Calculated results with some random noise added

1. 4H-SiC, N_i interstitial beside an extra, interstitial N atom: approximate HSE06 (remark: the host may rearrange around N_i–N_i(+2)) energy of the +2/0 transition above the valence band top 1.76 eV
2. ZnS in F-43m, mobile interstitial Mo, q = +3, zinc-blende, unpaired electrons: 3: approximate HSE06 activation energy for migration (in all three dimensions) 1.16 eV
3. m-HfO2, N on O's site next to Sc on Hf's site: approximate HSE06 (remark: N_O–Sc_Hf(+3) has rearranged away from the named sites) thermodynamic +3/+2 level above the valence band 1.72 eV
4. quartz-type GeO2, Ga_int in the +3 charge state: approximate r2SCAN rate-limiting migration barrier (along [0 0 1]) 0.32 eV
5. wurtzite GaN in P63mc, C atom occupying a Ga site next to an extra, interstitial N atom: approximate HSE06 transition level above valence band (+1/0) 1.62 eV
6. theta-Al2O3, Ga on Al's site next to interstitial H: approximate HSE06 +1/-1 charge-state transition energy above the VBM 4.35 eV
7. CdTe in F-43m, Zn migration by the interstitial mechanism, zinc-blende, charge +2: approximate HSE06 long-range migration barrier (in all three dimensions) 0.94 eV
8. monoclinic ZrO2, La replacing a Zr atom paired with a H_i interstitial: approximate HSE06 complex binding energy, La_Zr(-1) + H_i(-1) → La_Zr–H_i(-2) 0.12 eV
9. GaAs, Se_As–V_As complex in the -2 charge state, zinc-blende: approximate r2SCAN hopping barrier for long-range diffusion (in all three dimensions) 2.91 eV
10. cubic Sc2O3, Mg at a Sc site next to Si in place of one Sc atom: approximate HSE06 binding energy associated with Mg_Sc(-1) + Si_Sc(-1) → Mg_Sc–Si_Sc(-2) -0.34 eV
11. wurtzite AlN in P63mc, complex of substitutional calcium on the aluminum sublattice and germanium in place of one aluminum atom: approximate HSE06 defect-pair binding energy for Ca_Al(0) + Ge_Al(+1) → Ca_Al–Ge_Al(+1) -0.04 eV
12. hafnon, HfSiO4, V_O defect paired with the Ti-on-Hf substitution at nearest-neighbour distance: approximate HSE06 (remark: some electrons of Ti_Hf–v_O(-3) may be the host's own) transition level above valence band (-2/-3) 6.96 eV
13. diamond cubic Si in Fd-3m, Au on Si's site next to a vacancy of Si: approximate HSE06 neutral-state association energy 3.21 eV
14. tetragonal SrTiO3, F at a site normally held by O with Sc substituting for Ti as its nearest neighbour: approximate HSE06 (remark: sensitive to the host's soft mode; the perfect host can distort, which the reference lacks) fixed-charge binding energy for F_O(+1) + Sc_Ti(-1) → F_O–Sc_Ti(0) -0.46 eV
15. InGaZnO4 in P2/m, Sn atom occupying an In site paired with a missing Zn atom, an ordered alloy: approximate HSE06 (remark: the host may rearrange around Sn_In–v_Zn(+1); Sn_In–v_Zn can rearrange into a lower defect) transition level above valence band (+1/-1) 0.88 eV
16. HfZrO4 in Pc, single Sr atom replacing Hf immediately neighbouring Mg substituting for Hf, an ordered alloy: approximate HSE06 (remark: the host may rearrange around Mg_Hf(0)) binding energy for Mg_Hf(0) + Sr_Hf(0) → Mg_Hf–Sr_Hf(0) 1.52 eV
17. wurtzite ZnO, Na substituting for Zn immediately neighbouring Ga on the Zn sublattice: approximate HSE06 (remark: a level of Na_Zn may be missing) binding energy (Fermi level at mid-gap) 0.54 eV
18. β-Si3N4, first-neighbour pair formed by substitutional O on the N site and a single O atom replacing N: approximate HSE06 (remark: the host may rearrange around O_N(-1)) pair binding energy at total charge 0 1.21 eV
19. beta-Ga2O3, Li occupying one Ga site adjacent to substitutional In on the Ga site: approximate HSE06 (remark: the host may rearrange around In_Ga–Li_Ga(+2)) binding energy (positive if they attract) (In_Ga(0) + Li_Ga(+1) + h⁺ → In_Ga–Li_Ga(+2)) 0.41 eV
20. MgO in Fm-3m, +1 state of Cr atom at an interstitial site, rock-salt, unpaired electrons: 5: approximate r2SCAN hopping barrier for long-range diffusion (in all three dimensions) 0.31 eV
21. zircon, ZrSiO4, F atom occupying an O site paired with Y in place of one Zr atom: approximate HSE06 thermodynamic +1/0 level above the valence band 0.02 eV
22. α-quartz SiO2 in P3221, tin at a silicon site paired with a F_i interstitial: approximate HSE06 (remark: Sn_Si–F_i(+1) can rearrange into a lower defect; Sn_Si–F_i can rearrange into a lower defect; the host may rearrange around Sn_Si–F_i(+1)) transition level above valence band (+1/0) 0.96 eV